Properties predicted by machine learning (not calculations)

ML-hybrid DFT (HSE06) predicts that Na3 Pr1 Te3 (R3̄) has a density of 4.10 g/cm³.